Surrogate-model predictions

## B27-TiB (001)/tetragonal WB (001) junction
ML-predicted r2SCAN+rVV10 results
work of separation: 5.37 J/m²

## I4/mcm Hf2Ge(112) on P-3m1 MgCl2(0001)
ML-predicted r2SCAN+rVV10 results
remark: this method failed a lab check: work of separation
work of separation: 0.34 J/m²

## P63/mmc TaS2(0001) on R-3 ZnSnF6(01-12)
ML-predicted r2SCAN+rVV10 results
remark: this method failed a lab check: work of separation
work of separation: 0.2 J/m²

## C2/m Ni3Sn4(001) on Pm-3m ScPt3(100)
ML-predicted r2SCAN+rVV10 results
work of separation: 3.67 J/m²

## cubic LaNi2 (100)/fcc Pb (100) junction
ML-predicted r2SCAN+rVV10 results
work of separation: 1.82 J/m²

## rutile IrO2 (101)/cubic RuAl (110) junction
ML-predicted r2SCAN+rVV10 results
work of separation: 3.54 J/m²

## P63/mcm Sc5Si3(10-10) on Pm-3m SrHg(100)
ML-predicted r2SCAN+rVV10 results
work of separation: 1.96 J/m²

## tetragonal W5Si3 (100)/hexagonal Zr (10-10) junction
ML-predicted r2SCAN+rVV10 results
work of separation: 4.15 J/m²

## cubic HfW2 (110)/fcc Pt (100) junction
ML-predicted r2SCAN+rVV10 results
work of separation: 6.54 J/m²

## cubic ScSb (100)/trigonal MgI2 (0001) junction
ML-predicted r2SCAN+rVV10 results
remark: this method failed a lab check: work of separation
work of separation: 0.16 J/m²

## body-centered tetragonal In (110)/cubic LaSe (100) junction
ML-predicted r2SCAN+rVV10 results
work of separation: 1.16 J/m²

## cubic Ta3Al2C (100)/PbFCl-type BaHCl (001) junction
ML-predicted r2SCAN+rVV10 results
remark: this method failed a lab check: work of separation
work of separation: 0.66 J/m²

## cubic YPt3 (100)/CrB-type TaB (010) junction
ML-predicted r2SCAN+rVV10 results
work of separation: 5.45 J/m²

## delafossite PtCoO2 (0001)/trigonal Co2AlSi2 (01-11) junction
ML-predicted r2SCAN+rVV10 results
work of separation: 5.26 J/m²

## Fd-3m LaNi2(110) on C2/m Nb2Se(001)
ML-predicted r2SCAN+rVV10 results
work of separation: 2.02 J/m²

## rhombohedral LiPb (11-20)/orthorhombic Rh2O3 (001) junction
ML-predicted r2SCAN+rVV10 results
remark: this method failed a lab check: work of separation
work of separation: 2.44 J/m²

## monoclinic MoO2 (100)/orthorhombic NdGaO3 (110) junction
ML-predicted r2SCAN+rVV10 results
remark: this method failed a lab check: work of separation
work of separation: 1.85 J/m²

## Pm-3m TaIr3(100) on Pm-3m ScPt(110)
ML-predicted r2SCAN+rVV10 results
work of separation: 4.2 J/m²

## I-42d MgGeAs2(110) on R-3m RbHoO2(10-11)
ML-predicted r2SCAN+rVV10 results
work of separation: 1.03 J/m²